# Machine-learning estimates for real and hypothetical materials

| formula | symmetry | system | theory | CO adsorption energy using the revised PBE functional of Hammer, Hansen and Nørskov [eV] |
|---|---|---|---|---|
| IrZn4C3 | Pc | (111) surface | ML-RPBE | -1.07 |